Crystal  Functional  Remark  Electron barrier [eV]
α-In2Se3 monolayer (tetrahedral In down) in contact with Ru(11-20)  ML-r²SCAN+rVV10 with HSE06 band edges  this method failed a lab check  0.3